Approximate values: calculated results with some random noise added.

Result for zinc incorporated on the indium sublattice neighboring fluorine incorporated on the oxygen sublattice in c-indium(III) oxide, approximate r2SCAN meta-GGA level, E(d = 4.31 Å) − E(nearest pair) for q = 0 (lowest found): 0.4 eV.
The approximate r2SCAN meta-GGA result for the 3D migration energy E_m (upper bound) of diffusion of the Hf_La-V_La complex in hexagonal lanthana (-2 charge state) is 2.97 eV.
The 3D migration barrier for diffusion of interstitial magnesium in diamond-cubic germanium (+2 charge state), according to approximate HSE06 hybrid DFT, is 0.79 eV.
System: the indium vacancy neighboring silicon incorporated on the gallium sublattice in CuAu-I ordered InGaAs₂ (atomically ordered alloy) (remark: Si_Ga–v_In(-1) can rearrange into a lower defect; Si_Ga–v_In can rearrange into a lower defect); functional: approximate HSE06 hybrid DFT; ε(0/−1) − E_v: 0.49 eV.
With exchange and correlation described by approximate r2SCAN meta-GGA, the dopant–vacancy binding energy (positive for a bound pair) for diffusion of the Ge_Pt-V_Pt complex in fcc platinum is 0.2 eV.
Property: per-defect segregation energy; system: a (11-23) ruthenium grain boundary containing S interstitials in voids 1 and 2, a monovacancy on the dilated lattice site and a substitutional C atom on the compressed one; approximate r2SCAN meta-GGA value: about -1.89 eV.
The approximate HSE06 hybrid DFT result for the pair binding energy ((Ge_Al-Zn_Al)× from Ge_Al• + Zn_Al′, energy cost of separating the pair) of zinc incorporated on the aluminum sublattice neighboring germanium incorporated on the aluminum sublattice in wurtzite aluminum nitride is 0.7 eV.
The approximate r2SCAN meta-GGA value of the 3D migration barrier for diffusion of interstitial ruthenium in zinc-blende cadmium telluride (+2 charge state, unpaired electrons: 4) (remark: The search reached its limit of time before it had tried every likely hop, so a lower path is likelier than usual) is about 0.20 eV.
Note on TiCu on GaAs (100) (remark: this method failed its lab check): φ_Bn with approximate r2SCAN with HSE06 band edges is about 1.0 eV.
Q: What is the approximate r2SCAN meta-GGA pair binding energy ((Be_In-S_P)× from Be_In′ + S_P•, energy cost of separating the pair) for sulfur incorporated on the phosphorus sublattice neighboring beryllium incorporated on the indium sublattice in zinc-blende indium phosphide (F-43m, #216)? A: about 0.28 eV.
[approximate r2SCAN meta-GGA] The change in band lineup (In₀.₅Al₀.₅As minus InP) for N in place of As or P at the interface of In0.5Al0.5As on InP(001) (0.72×10¹⁴ per cm²) is about 0.0 eV.
Checked the approximate HSE06 hybrid DFT pair binding energy (neutral pair from neutral constituents, energy cost of separating the pair) for the nitrogen vacancy neighboring zinc incorporated on the aluminum sublattice in wurtzite aluminum nitride and got 5.02 eV.
At the approximate r2SCAN meta-GGA level, the ε(+2/0) − E_v for Cl on O's site next to Sc on Zr's site in monoclinic ZrO2 (P21/c) is about -0.19 eV.
For F on O's site next to F on O's site in ZrSiO4 (I41/amd) (remark: F_O–F_O(0) has rearranged away from the named sites; the host may rearrange around F_O–F_O(0)), the pair binding energy (neutral pair from neutral constituents, energy cost of separating the pair) expected from approximate HSE06 hybrid DFT is 1.7 eV.
In approximate HSE06 hybrid DFT, the ΔE_seg (GaN bulk → interface) associated with F_i at the AlN/GaN(0001) heterointerface (2.85 × 10¹⁴ atoms per square centimeter) is about -0.54 eV.
Going by approximate HSE06 + spin-orbit coupling, the valence band offset E_v(GaN) − E_v(In₀.₀₆₂₅Al₀.₉₃₇₅N) for a GaN/InAlN (In content 6.25%) heterostructure on a (0001) AlN substrate (remark: this method failed a lab check: barrier for holes) should be about 0.90 eV.
[approximate r2SCAN meta-GGA] The ε(0/−2) − E_v for aluminum incorporated on the silicon sublattice neighboring aluminum incorporated on the silicon sublattice in zircon-type hafnium silicate is about -0.19 eV.
Going by approximate HSE06 + spin-orbit coupling, the conduction band offset E_c(AlAs₀.₂₅Sb₀.₇₅) − E_c(Al₀.₇₅Ga₀.₂₅Sb) for an AlGaSb (Al content 75%)/AlAsSb (Sb content 75%) heterostructure on a (001) GaSb substrate should be about -0.2 eV.
